{"compound": "amorphous Ga₀.₁₉Te₀.₂₁Se₀.₄S₀.₂", "method": "ML-HSE06", "remark": "a learned potential made the glass", "predicted electronic gap not counting tail states [eV]": 1.55}